| compound | space group | method | static dielectric constant |
|---|---|---|---|
| monoclinic GaRuFeTa | Cc | ML-r2SCAN meta-GGA | 55.1 |